{"compound": "GeSi2As3", "space_group": "Cm", "method": "ML-DFT-r2SCAN", "effective mass of electrons [m_0]": 0.36}